# Estimates from a network trained on simulations for known or invented materials (not first-principles results)

When the interface between crystalline Ta$_{3}$Lu and HfO$_{2}$, with 2 interfacial O atoms per nm² is calculated with ML-DFT (r2SCAN) (remark: a learned potential made the glass), the unrelaxed work of separation is 3.72 J/m².
When the interface between Ti$_{3}$Sn and Al$_{2}$O$_{3}$ is calculated with ML-DFT (r2SCAN) (remark: a learned potential made the glass), the unrelaxed work of separation is 1.63 J/m².
When the interface between Hf$_{3}$Nb and HfSiO$_{4}$, with 7 interfacial O atoms per nm² is calculated with ML-DFT (r2SCAN) (remark: a learned potential made the glass), the unrelaxed work of separation is 2.03 J/m².
When the interface between Pt$_{3}$Ga and HfSiO$_{4}$ is calculated with ML-DFT (r2SCAN) (remark: a learned potential made the glass), the unrelaxed work of separation is 0.71 J/m².
When the interface between AuZr and HfSiO$_{4}$ is calculated with ML-DFT (r2SCAN) (remark: a learned potential made the glass), the unrelaxed work of separation is 1.86 J/m².
When the interface between In$_{3}$Ti and Al$_{2}$O$_{3}$ is calculated with ML-DFT (r2SCAN) (remark: a learned potential made the glass), the unrelaxed work of separation is 0.63 J/m².
When Ti3Pd on amorphous HfO2 is calculated with ML-DFT (r2SCAN) (remark: a learned potential made the glass), the unrelaxed work of separation is 3.66 J/m².
When the interface between largely disordered Zr$_{3}$Pt and ZrO$_{2}$ is calculated with ML-DFT (r2SCAN) (remark: a learned potential made the glass), the unrelaxed work of separation is 4.37 J/m².
When the interface between Ca$_{3}$W and Al$_{2}$O$_{3}$ is calculated with ML-DFT (r2SCAN) (remark: a learned potential made the glass), the unrelaxed work of separation is 2.81 J/m².
We ran ML-DFT (r2SCAN) on crystalline PtC on amorphous Al2O3 with 7 O/nm² between them (remark: a learned potential made the glass) and found that its unrelaxed work of separation is 1.97 J/m².
When the interface between Sr$_{3}$Pt and SiO$_{2}$ is calculated with ML-DFT (r2SCAN) (remark: a learned potential made the glass), the unrelaxed work of separation is 2.36 J/m².
When crystalline PdZn on amorphous SiO2 is calculated with ML-DFT (r2SCAN) (remark: a learned potential made the glass), the unrelaxed work of separation is 0.23 J/m².